Rb2Pb2Se3 in P21/c | ML-r2SCAN+rVV10 | electron effective mass: 0.47 m₀
MgZrAlBi$_{3}$O$_{9}$ in R3, rhombohedral | ML-GW (G0W0@HSE06) | predicted bandgap: 4.63 eV
ruthenium aluminide (110)–1L platinum diselenide interface | ML-r2SCAN+rVV10 | work of adhesion W$_{adh}$ for rigid separation: 1.81 J/m²
tin dioxide (100)/InGaN$_{2}$(110) [wurtzite (10-10)] interface | ML-r2SCAN+rVV10 with HSE06 band edges | valence band offset (film relative to the substrate): -1.87 eV